The numbers that follow are not calculations or measurements: all are machine-learned estimates of what the specified method would give. Some random noise has been added.

Checked the surrogate HSE06 binding energy (positive if they attract) (between neutral defects) for the Be(In)–S(As) center in CuAu-type In0.5Ga0.5As (modeled as an ordered alloy) and got 1.0 eV.
For a system consisting of a B–Na defect pair (BSn–NaSn) in rutile SnO2 (P42/mnm), the surrogate HSE06 binding energy (positive if they attract) (between neutral defects) is 1.69 eV.
Surrogate HSE06 binding energy (positive if they attract) (between neutral defects) for Br on O's site next to Sr on In's site in bixbyite In2O3 (Ia-3): 3.1 eV.
With surrogate HSE06, the neutral binding energy (referenced to the two isolated neutral defects, positive if pairing is favoured) for an added B atom on top of the layer as a nearest neighbour of one Nb atom adsorbed on the sheet in single-layer MoTe2 is 1.4 eV.
Our surrogate HSE06 estimate of the complex binding energy (energy cost of separating the pair) for neutral defects for an antimony–bromine defect pair (Sb_{O}–Br_{O}) in hexagonal La2O3 is 2.03 eV.
For a Ba-on-Mo substitution adjacent to a S self-interstitial in 2H-MoS2 (P6_3/mmc), the association energy (neutral defects, positive = bound) at the surrogate HSE06 level of theory is 1.1 eV.
For C on N's site next to Zn on N's site in Si2N2O (Cmc21), the association energy (positive if bound) for neutral defects at the surrogate HSE06 level of theory is about 1.7 eV.
Applied to one Fe atom adsorbed on the sheet adjacent to an added B atom on top of the layer in single-layer MoTe2, surrogate HSE06 gives the pair dissociation energy (energy needed to split the neutral pair into isolated neutral defects) as -0.06 eV.
The binding energy (positive if they attract) (between neutral defects) obtained with surrogate HSE06 for the C interstitial adjacent to the Ni interstitial in CdTe is 2.49 eV.
Question: For the bismuth-rhenium pair (Bi_O–Re_Cu) in cuprite cuprous oxide, what is the complex binding energy for neutral defects (energy cost of separating the pair) in surrogate HSE06? Answer: 1.4 eV.
Turning to a vacancy of Si next to Bi on Hf's site in HfSiO4 (I41/amd), the surrogate HSE06 binding energy (positive if they attract) (between neutral defects) amounts to about 3.2 eV.
The surrogate HSE06 complex binding energy (energy released on pairing) for neutral pair from neutral constituents for a vacancy–antimony defect pair (V_Se–Sb_Se) in ZnSe is 2.5 eV.
Density functional theory with surrogate HSE06 puts the E_b (energy released on pairing) for neutral pair from neutral constituents for a Cl–Sn defect pair (Cl_i–Sn_La) in hexagonal La2O3 (P-3m1) at 3.0 eV.
Next is a vacancy of P next to As on In's site in zinc-blende InP (F-43m), where surrogate HSE06 puts the binding energy (positive if they attract) (between neutral defects) at 2.1 eV.
For the Se–vacancy complex (Se_O–Va_O) in ceria (CeO2) (Fm-3m), surrogate HSE06 gives the E_bind for neutral defects (energy released on pairing) as 0.31 eV.
